Estimates, from a fitted model

For each compound: ML-estimated bandgap [electronvolts]; ML-estimated Debye temperature [K]; ML-estimated highest phonon frequency [meV]
CoO<sub>6</sub>Os<sub>0.99</sub>Re<sub>0.01</sub>Sr<sub>2</sub> is 0.54, 352, 89.0
TlGd<sub>0.9</sub>Nd<sub>0.1</sub>S<sub>2</sub> is 2.2, 203, 33.1
BaO<sub>3</sub> is 3.7, 291, 120
P63mc BaErSi4N7 is 4.9, 642, 130
Ce<sub>0.06</sub>Rh<sub>0.94</sub>I<sub>3</sub> is 1.2, 130, 25.4
Sc6Mn3Sb2O15 is 2.8, 478, 86.6
Sb4Pb7S13 is 1.4, 176, 37.6
Li<sub>6</sub>Ag<sub>3</sub>AsSe<sub>7</sub> is 1.4, 213, 45.9
Cmcm CsYbMgS<sub>3</sub> is 2.8, 214, 46.3
CuBiP<sub>1.74</sub>Se<sub>6</sub>F<sub>0.26</sub> is 1.3, 175, 57.4
Ba<sub>2</sub>Co<sub>0.03</sub>Zn<sub>0.97</sub>MoO<sub>6</sub> is 2.4, 380, 97.7
Cs<sub>2</sub>HgPdBr<sub>6</sub> is 1.8, 131, 29.5
cubic CsZn0.26W1.74O6 (Fd-3m) is 3.5, 270, 125
Na<sub>2</sub>Si<sub>2</sub>CdS<sub>6</sub> is 3.3, 254, 72.2
P<sub>2</sub>RbS<sub>6</sub>Sb is 2.8, 196, 70.4
CsFe<sub>0.6</sub>B<sub>2.4</sub>O<sub>5</sub> is 2.9, 372, 184
InAgGeS4 is 2.6, 221, 49.3
NaLi3RuO4 is 1.1, 469, 93.1
AgLaSiSe4 is 2.4, 209, 51.1
Eu<sub>5</sub>Si<sub>2</sub>N<sub>6</sub> is 1.4, 353, 93.7
Tl4SiTe4 is 1.0, 103, 38.9
Cd4Hg2I3 is 1.9, 108, 18.1
K2.76Cs0.24TmV2O8 is 3.6, 333, 117
K<sub>6</sub>CdSe<sub>0.01</sub>Te<sub>3.99</sub> is 2.5, 152, 19.7
NbTe<sub>3</sub>P is 0.42, 205, 52.7
ZnS<sub>0.18</sub>Te<sub>0.82</sub> is 2.2, 234, 37.0
Mo<sub>0.77</sub>W<sub>0.23</sub>S<sub>0.62</sub>Se<sub>1.38</sub> is 1.7, 270, 53.9
Rb<sub>3</sub>GaS<sub>3</sub> is 3.5, 184, 44.7
Tl<sub>3</sub>InSe<sub>3</sub> is 1.1, 124, 23.7
Al(SeO<sub>4</sub>)(OH) is 5.6, 500, 245
TlLaS<sub>2</sub> is 2.5, 195, 29.5
In<sub>0.3</sub>Bi<sub>2.7</sub>Fe<sub>5</sub>O<sub>12</sub> is 2.1, 362, 98.9